{"compound": "Zn2YHO3", "space_group": "P4/nmm", "method": "ML-r2SCAN", "m_h* [m₀]": 1.19}
{"compound": "Ge3As2O9", "space_group": "P63/m", "method": "ML-r2SCAN", "m_h* [m₀]": 2.79}
{"compound": "C26H32Br4N4O2Pt", "space_group": "P-1", "method": "ML-r2SCAN+rVV10", "m_h* [m₀]": 12.0}
{"compound": "cubic CaMg2Zn2CdO6", "space_group": "Fd-3m", "method": "ML-r2SCAN", "m_h* [m₀]": 1.75}
{"compound": "SbRbTe", "space_group": "P21/c", "method": "ML-r2SCAN", "m_h* [m₀]": 1.49}
{"compound": "triclinic C8H9BF5NS", "space_group": "P-1", "method": "ML-r2SCAN+rVV10, without spin-orbit coupling, averaged at 300 K, over all directions", "average effective mass of holes [m₀]": 6.6}
{"compound": "hexagonal YMg3AsP2", "space_group": "P6_3/mmc", "method": "ML-r2SCAN+rVV10", "m_h* [m₀]": 0.53}
{"compound": "orthorhombic La2ZrSe5", "space_group": "Pnma", "method": "ML-r2SCAN+rVV10", "m_h* [m₀]": 0.55}
{"compound": "trigonal TlGaSiF6", "space_group": "P312", "method": "ML-r2SCAN", "m_h* [m₀]": 2.82}
{"compound": "orthorhombic Y3FeO6", "space_group": "Cmc2_1", "method": "ML-r2SCAN", "m_h* [m₀]": 5.5}
{"compound": "tetragonal Cu2Au2O5", "space_group": "I4_1/a", "method": "ML-r2SCAN+U", "m_h* [m₀]": 4.3}
{"compound": "monoclinic Mg6Zn3I3Br2ClO6", "space_group": "P2_1/c", "method": "ML-r2SCAN+rVV10", "m_h* [m₀]": 1.38}
{"compound": "monoclinic BiHg4S2Cl5", "space_group": "P2_1", "method": "ML-r2SCAN+rVV10", "m_h* [m₀]": 2.01}
{"compound": "trigonal CaPtSeO6", "space_group": "P312", "method": "ML-r2SCAN", "m_h* [m₀]": 4.9}
{"compound": "monoclinic ordered Ge0.5Si0.5TeSe", "space_group": "C2", "method": "ML-r2SCAN+rVV10", "m_h* [m₀]": 0.69}
{"compound": "tetragonal ordered Cs0.5Na0.5MgP", "space_group": "P4mm", "method": "ML-r2SCAN+rVV10", "m_h* [m₀]": 0.88}
{"compound": "monoclinic Na3(NO3)(SeO4)·H2O", "space_group": "P2_1/m", "method": "ML-r2SCAN+rVV10", "m_h* [m₀]": 20.1}
{"compound": "orthorhombic Na2SrCeTe4", "space_group": "Pmn2_1", "method": "ML-r2SCAN", "m_h* [m₀]": 1.60}
{"compound": "Sn3GeS8", "space_group": "P-3m1", "method": "ML-r2SCAN+rVV10", "m_h* [m₀]": 1.15}
{"compound": "Ti22Ta2O49", "space_group": "Pmm2", "method": "ML-r2SCAN", "m_h* [m₀]": 3.07}
{"compound": "monoclinic Rb2PdF6", "space_group": "P2_1/m", "method": "ML-r2SCAN+U", "m_h* [m₀]": 13.4}
{"compound": "RbAgCeCl6", "space_group": "P-31c", "method": "ML-r2SCAN+rVV10", "m_h* [m₀]": 23.3}
{"compound": "monoclinic Mg4InPSe4", "space_group": "P2_1", "system": "carriers: holes", "method": "ML-HSE06 with spin-orbit coupling where it matters, averaged at 300 K, over all directions", "⟨m_h*⟩ (HSE06) [m₀]": 1.32}
{"compound": "La2AtI5", "space_group": "Pm", "method": "ML-r2SCAN+rVV10", "m_h* [m₀]": 1.26}